Estimated by a model fitted to DFT

NbIr(110)/tetragonal BaTiO₃(110) interface / estimated r²SCAN+rVV10 (remark: this method failed a lab check: work of separation) / work of separation 2.18 J/m2
BaCu₄S₃(011)/KLuS₂(101̄4) interface / estimated r²SCAN+rVV10 / work of separation 0.85 J/m2
Sr₄P₂O(001)/t-HfO₂(001) interface / estimated r²SCAN+rVV10 / work of separation 0.94 J/m2
Y₂BiO₂(103)/RbDyO₂(101̄4) interface / estimated r²SCAN+rVV10 (remark: this method failed a lab check: work of separation) / work of separation 0.94 J/m2
Au₂O₃(010)/K₂SO₄(001) interface / estimated r²SCAN+rVV10 / work of separation 0.65 J/m2
Cr(110) on HfSiO4(100) (zircon structure) / estimated r²SCAN+rVV10 (remark: this method failed a lab check: a work of adhesion's change between two substrates) / work of separation 1.3 J/m2
Ru(101̄0)/MoP₂(010) interface / estimated r²SCAN+rVV10 / work of separation 3.68 J/m2
HfW₂(100)/Cu₃Au(100) interface / estimated r²SCAN+rVV10 / work of separation 4.45 J/m2
Ti₃Ge(110)/YAg(111) interface / estimated r²SCAN+rVV10 / work of separation 2.36 J/m2
LaMg₃(111)/HfB₂(101̄1) interface / estimated r²SCAN+rVV10 / work of separation 2.61 J/m2
MoB(001)/ScGe₂(010) interface / estimated r²SCAN+rVV10 / work of separation 2.94 J/m2
Mg₂V₂O₇(001)/YN(100) interface / estimated r²SCAN+rVV10 / work of separation 1.49 J/m2